Formula & Space group & System & Functional & Remark & Result \\
\hline
melt-quenched amorphous Si0.76Al0.24O1.716N0.11 & - & - & ML-r2SCAN & a learned potential made the glass & energy of formation -2.81 eV atom⁻¹ \\
Ti7O6N2 & Fm-3m & Ti and N on each other's sites, charge: 0 & ML-r2SCAN & - & E_f (close antisite pair) 7.71 eV \\
HgCo2S4 & Fd-3m & (111) surface, from the bulk band edges & ML-HSE06 & - & ionization potential (IP) 5.63 eV \\
(10-11) In15Sr2Ni2 surface & R-3m, No. 166 & - & ML-r2SCAN & - & work function 3.80 eV \\
ScLaS3 & Pnma, No. 62 & - & ML-r2SCAN & - & optical permittivity ε_opt 7.23 \\
(1 1 0) NbU4O4 surface & I4/m, No. 87 & - & ML-r2SCAN & - & surface energy σ 1.28 J m⁻² \\
melt-quenched amorphous 80.2Ga2O3·19.8SiO2 & - & - & ML-r²SCAN+rVV10 & a learned potential made the glass & density 4.84 g cm⁻³ \\
a-SiO2/a-HfO2 heterostructure with a ternary oxide interlayer of 75 cation% Ga and 25 cation% Sn & - & - & ML-r2SCAN & a learned potential made the glass; this method failed a lab check; the HfO2 is largely crystalline & threshold voltage shift 0.082 V \\
TaS2(0001) [P63/mmc]/AlF3(0001) [R-3c] & - & - & ML-r²SCAN+rVV10 & this method failed a lab check & work of separation W_sep 0.14 J m⁻² \\
a-SiO2/a-HfO2 heterostructure with a ternary oxide interlayer of 75 cation% Ge and 25 cation% Ga & - & - & ML-r2SCAN & a learned potential made the glass; this method failed a lab check; the HfO2 is largely crystalline & threshold voltage shift -0.006 V \\
HfO2 & Pca21 & Ni on Hf's site & ML-r²SCAN with HSE06 band edges & further charges may be stable & ε(0/-) − Ev 1.31 eV \\
(10-10) VNb5C3 surface & P31m, No. 157 & - & ML-r2SCAN & - & surface energy σ 2.85 J m⁻² \\